Learned estimates of DFT results for materials that may not exist (not calculations)

formula, symmetry, case, functional, antisite pair formation energy (nearby sites) [eV]
CuBTe2, I-42d, "Cu–B exchange defect, charge: 0", ML-r²SCAN+rVV10, 1.07
actinium gallium oxide AcGaO3, R-3c, "Ga–Ac exchange defect, charge: 0", ML-DFT (r2SCAN), 6.31
CaGeAs4, Fm-3m, "As and Ge on each other's sites, charge: 0", ML-DFT (r2SCAN), 0.61
SiB2, Pa-3, "B–Si exchange defect, charge: 0", ML-DFT (r2SCAN), 2.15
yttrium chromium telluride Y3CrTe4, Pm-3m, "Cr–Y exchange defect, charge: 0", ML-DFT (r2SCAN), 1.36
cobalt nickel boride CoNiB, P4/mbm, "Co–B exchange defect, charge: 0", ML-DFT (r2SCAN), 1.82
thallium niobium oxide TlNbO3, R3m, "Tl–Nb exchange defect, charge: 0", ML-DFT (r2SCAN), 3.40
ZrSiO, P4/nmm, "Si and Zr on each other's sites, charge: 0", ML-DFT (r2SCAN), 6.20
Sc3C4, P4/mmm, "Sc and C on each other's sites, charge: 0", ML-DFT (r2SCAN), 6.19
Ra2PO2N2H, Pnma, "P and Ra on each other's sites, charge: 0", ML-DFT (r2SCAN), 7.15
intermetallic HfTi3Ga3Cu3, P-6m2, "Cu–Ga exchange defect, charge: 0", ML-DFT (r2SCAN), 0.50
intermetallic Mn3Ga, P63/mmc, "Mn–Ga exchange defect, charge: 0", ML-DFT (r2SCAN), 1.00
lutetium copper oxide Lu2Cu2O5, Pna21, "Cu–Lu exchange defect, charge: 0", ML-DFT (r2SCAN), 1.87
ZrGeTe, P4/nmm, "Ge–Te exchange defect, charge: 0", ML-r²SCAN+rVV10, 2.63
cobalt titanium sulfide CoTi4S8, C2/m, "Co–Ti exchange defect, charge: 0", ML-DFT (r2SCAN), 1.01
Cs2Tl2PtO6, C2/m, "Cs and Tl on each other's sites, charge: 0", ML-DFT (r2SCAN), 2.99
rubidium sodium lead oxide RbNaPbO3, P21/m, "Pb–Rb exchange defect, charge: 0", ML-DFT (r2SCAN), 2.20
intermetallic LaMg2Ir2Pt7, R3m, "Ir–Pt exchange defect, charge: 0", ML-DFT (r2SCAN), -0.03
magnesium calcium sulfide Mg2CaS3, Fdd2, "Ca–Mg exchange defect, charge: 0", ML-DFT (r2SCAN), 0.66
yttrium lanthanum nitride Y5LaN6, C2/m, "La–Y exchange defect, charge: 0", ML-DFT (r2SCAN), 0.09
chromium boride Cr5B3, I4/mcm, "Cr–B exchange defect, charge: 0", ML-DFT (r2SCAN), 3.23
Sr12Sn3C14O6, P63mc, "Sr and Sn on each other's sites, charge: 0", ML-r²SCAN+rVV10, 3.51
TeSn4O10, P-1, "Sn and Te on each other's sites, charge: 0", ML-DFT (r2SCAN), 1.36
intermetallic Mn2Ir3Al, Cmmm, "Al–Mn exchange defect, charge: 0", ML-DFT (r2SCAN), 0.16
scandium tantalum oxide ScTaO4, I41/a, "Sc–Ta exchange defect, charge: 0", ML-DFT (r2SCAN), 1.22
Ca2Au6Ge, Fm-3m, "Ge and Au on each other's sites, charge: 0", ML-DFT (r2SCAN), 0.46
spinel ZnAl2Se4, -, "Al–Zn exchange defect, charge: 0", ML-DFT (r2SCAN), 0.62
Ca4SeS3, P-43m, "S and Se on each other's sites, charge: 0", ML-DFT (r2SCAN), -0.11
YN, F-43m, "Y and N on each other's sites, charge: 0", ML-DFT (r2SCAN), 10.68
HfSiS, P4/nmm, "Si–Hf exchange defect, charge: 0", ML-DFT (r2SCAN), 5.28
titanium gallium carbide Ti4GaC2, Cmcm, "Ga–Ti exchange defect, charge: 0", ML-DFT (r2SCAN), 4.05
Hf7TiO16, P1, "Hf and Ti on each other's sites, charge: 0", ML-DFT (r2SCAN), -0.18